Calculated results with some random noise added

Q: What does approximate HSE give for interstitial hydrogen paired with a scandium-on-hafnium substitution (H_i–Sc_Hf) in polar orthorhombic HfO2 in Pca21?
A: The binding energy E_b (> 0 is attractive) for neutral pair from neutral constituents is 5.27 eV.

Task: estimate the approximate HSE result for interstitial hydrogen paired with a chlorine-on-oxygen substitution (H_i–Cl_O) in monoclinic ZrO2 in P21/c.
Answer: binding energy E_b (> 0 is attractive) for Cl_O^{0} + H_i^{-1} → (Cl_O–H_i)^{-1} 0.32 eV

Q: What does approximate HSE give for a magnesium-on-silicon substitution paired with a boron-on-silicon substitution (Mg_Si–B_Si) in 4H-SiC (remark: B_Si–Mg_Si can rearrange into a lower defect)?
A: The binding energy E_b (> 0 is attractive) for Fermi energy at mid-gap is -0.6 eV.